ML-r2SCAN+rVV10 gives Mg12Te5AsSe5Br in Pm a predicted least direct gap of 2.48 eV.
ML-r2SCAN+rVV10 gives S21H12F3AsO3 in P-1 a predicted least direct gap of 2.28 eV.
ML-HSE06 gives Rb9Ce3Ga10Sb7P9 in Pnnm a predicted least direct gap of 1.17 eV.
ML-HSE06 predicts that InZn₄Ba₇Sb₉ in Cmcm has a predicted least direct gap of 0.48 eV.
ML-HSE06 gives CuHgF₄ in P2₁/c a predicted least direct gap of 3.71 eV.
ML-HSE06 predicts that NbCs₂I₂Cl₄ in Fmmm has a predicted least direct gap of 1.68 eV.
ML-r2SCAN+rVV10 gives GaMgLa₃Se₇ in P6₃ a predicted least direct gap of 2.34 eV.
ML-r2SCAN+rVV10 predicts that Cs₃SiPo₃ in C2/m has a predicted least direct gap of 1.58 eV.
ML-r2SCAN+rVV10 predicts that Si₁₈H₁₄N₄OS in P2₁ has a predicted least direct gap of 2.27 eV.
ML-r2SCAN+U predicts that MoTeO6 in Imma has a predicted least direct gap of 2.18 eV.
ML-HSE06 gives Pb2PaVO6 in P21/c a predicted least direct gap of 2.79 eV.
ML-r2SCAN+rVV10 gives CaBaAs₂ in P6̄2m a predicted least direct gap of 0.85 eV.